Machine-learning estimates, not calculations

With ML-HSE06, we obtain for the (Be_Zn + Sc_Zn) complex in wurtzite ZnO a pair binding energy (energy cost of separating the pair) for (Be_Zn-Sc_Zn)⁺ from Be_Zn⁰ + Sc_Zn⁺ of 0.1 eV.